Q: What does ML-r²SCAN+rVV10 with HSE06 band edges give for the orthorhombic Ti3B4 (001)/triclinic In4Sn3O12 (001) contact (remark: this method failed a lab check)?
A: The n-SBH is -0.77 eV.

Q: What does ML-r²SCAN give for a Ru3Sb gate on amorphous SiO2 (remark: a learned potential made the glass; this method failed a lab check)?
A: The effective work function is 4.46 eV.

Q: What does ML-r²SCAN give for Zn9In6Fe3S20 (C2/c) (remark: without LO-TO splitting)?
A: The top zone-centre optical mode is 353 cm⁻¹.

Q: What does ML-r²SCAN+rVV10 give for non-crystalline Ni0.28Sb0.04Te0.68 (remark: a learned potential made the glass)?
A: The Young's modulus of elasticity is 26.8 GPa.

Task: estimate the ML-r²SCAN+rVV10 result for monoclinic La2SiO5 (10-1) grown on trigonal Ti3O (0001), fit 2 (remark: this method failed a lab check).
Answer: ideal work of separation (W_sep) 2.12 J/m²

Q: What does ML-r²SCAN with HSE06 band edges give for a film of Ti2Ga3 on AlSb (001) (remark: this method failed a lab check)?
A: The n-SBH is 0.96 eV.

Task: estimate the ML model of a learned potential result for amorphous Si15Te85.
Answer: specific mass 5.14 g/cm³

Task: estimate the ML-r²SCAN, quasi-harmonic to first order result for CrLa3N4 (Cmmm).
Answer: direction-averaged linear expansion coefficient α_L(300 K) computed with the r2SCAN functional 10.0 ×10⁻⁶ K⁻¹

Q: What does ML-r²SCAN+U and HSE06 give for Sr2FeO3F (Amm2)?
A: The static dielectric constant is 17.3.

Q: What does ML-r²SCAN give for Zr in Ti at 500 K?
A: The Gibbs energy of GB segregation is -0.17 eV.

Task: estimate the ML-HSE result for PbFe2(P2O7)2 (P-1, No. 2).
Answer: electronic dielectric constant 3.29

Task: estimate the ML-r²SCAN result for an Ag3Ir gate on amorphous ZrO2 (remark: a learned potential made the glass; this method failed a lab check).
Answer: effective work function 4.15 eV

Q: What does ML-r²SCAN+rVV10 give for AgAl2S3I (Cm)?
A: The electron effective mass m* is 0.32 m_0.

Q: What does ML-r²SCAN+rVV10 give for non-crystalline In0.47Ga0.39Zn0.14O1.43 (remark: a learned potential made the glass)?
A: The ΔE_form is -1.84 eV atom⁻¹.

Q: What does ML-r²SCAN give for the interchange of one Ga atom and one Pd atom in YPd4Ga6 (P-6m2, No. 187) (charge: 0)?
A: The E_f (close antisite pair) is 0.69 eV.

Task: estimate the ML-r²SCAN result for a film of Lu on diamond (100).
Answer: γ_int 1.78 J/m²